Estimated by a model fitted to DFT

crystal & symmetry & system & theory & migration barrier [eV] \\
\hline
θ-aluminum(III) oxide & - & interstitial fluorine (Fᵢ) diffusion, charge state +1 & estimated HSE06 & 1.9 \\
diamond-cubic carbon & - & vacancy-mediated arsenic diffusion on the carbon sublattice, charge state -2 & ML-r2SCAN & 7.22 \\
ZnO & P63mc & Te migration by the interstitial mechanism, wurtzite, charge 0 & ML-estimated r2SCAN & 0.72 \\
3C-carborundum & - & interstitial nitrogen (Nᵢ) diffusion, charge state -1 & ML-r2SCAN & 2.36 \\
bixbyite scandium sesquioxide & - & vacancy-mediated sulfur diffusion on the oxygen sublattice, charge state 0 & ML-estimated r2SCAN & 3.05 \\
CdTe & F-43m & N migration by the interstitial mechanism, zinc-blende, charge -1 & ML-HSE06 & 1.02 \\
α-quartz germanium(IV) oxide & - & interstitial hydrogen (Hᵢ) diffusion, charge state -1 & surrogate r2SCAN & 0.65 \\
zinc blende ZnS & - & vacancy-mediated tin diffusion on the zinc sublattice, charge state -2 & ML-r2SCAN & 1.64 \\
germanium & - & vacancy-mediated tin diffusion on the germanium sublattice, charge state -2 & ML-estimated HSE06 & 1.18 \\
wurtzite beryllium monoxide & - & interstitial vanadium diffusion, charge state +2 & estimated r2SCAN & 1.98 \\
tetragonal zirconium(IV) oxide & - & interstitial manganese (Mnᵢ) diffusion, charge state +3 & ML-HSE06 & 2.12 \\